Compound  Space group  System  Theory  Remark  Result
amorphous Ga14As11Se64Te11  -  -  ML-r²SCAN+D3  a learned potential made the glass  formation energy -0.16 eV/atom
(102) LiCa2SmSi2 surface  Pmc21  -  ML-r²SCAN  -  surface energy 0.94 J/m²
Na2YLaTe4  P2/m  -  ML-r²SCAN+rVV10  -  hole mass 0.72 m_e
Ti28Au12Si2N21  P-1  (001) surface  ML-RPBE  -  adsorption energy of H by RPBE -0.20 eV